ML estimates for real and hypothetical materials:

[ML-HSE] N (Fd-3m), S on N's site (remark: further charges may be stable): acceptor ionization energy (0/-) = 5.0 eV